Estimates, from a fitted model

Columns: ML-estimated relative permittivity; ML-estimated melting point [K]; ML-estimated thermal conductivity [W m⁻¹ K⁻¹]; ML-estimated characteristic Debye temperature [K]
Lu2Te2Se2O13: 10.8, 1231, 1.78, 284
FeSc3O6: 17.3, 2217, 7.8, 631
Ca0.71Sr0.29MnO3: 36.4, 1886, 2.48, 608
Nd2O14STe4: 15.0, 1156, 1.07, 276
NbTiSmO6: 33.5, 1996, 2.05, 475
tetragonal GaSrYO4 (I4/mmm): 16.6, 1960, 3.29, 502
CoHoO9Te3: 13.5, 1187, 1.32, 299
tetragonal Ni2NbEuO6 (I4/m): 19.3, 1860, 3.29, 437
AgReSO3: 10.3, 1004, 1.46, 216
WCuCa2S6: 13.8, 1237, 1.20, 266
YbMoIO4: 11.2, 1427, 2.69, 241
NbTiGdO6: 31.4, 1961, 2.37, 473
CrHoS3: 19.4, 1731, 1.88, 355
Ba3Ca6GeMo2O13: 13.5, 1796, 1.95, 383
Ir4S8Ge: 14.8, 1612, 6.4, 343
MnB2O4: 7.3, 1585, 9.5, 759
Ce0.018YbBa2Nb0.92V0.08O6.036: 34.1, 2479, 2.84, 399
Bi0.7Y0.3NbCu0.007V0.006O4.022: 60, 1499, 1.16, 371
Si0.2Ge0.8O2: 6.7, 1337, 6.4, 422
S0.9Te0.1: 8.0, 444, 1.32, 179
NdAsP2H2O6: 8.2, 898, 2.14, 312
Cs4Ho3N3O14: 9.1, 1053, 1.06, 242
Hf0.25Ti0.2375Zr0.25V0.0125Sn0.25O2: 28.3, 1983, 2.96, 489
CdKBr3: 9.5, 703, 0.56, 155
TaRuLaO6: 27.8, 1769, 2.89, 372
CaFe0.092Co0.828Al0.16Si1.92O6: 8.5, 1643, 3.74, 600
BrN: 4.48, 237, 2.03, 117
Y3BiBr12: 8.4, 826, 0.52, 137
Ba1.96CoAg0.04Hg0.934O4.11: 14.3, 1477, 1.63, 247
Fe2CaSi2O8: 10.3, 1515, 4.00, 558
BaLiAs: 19.3, 1450, 2.04, 263
Ca6Zn4Ge6Rh2O25: 13.7, 1556, 1.61, 391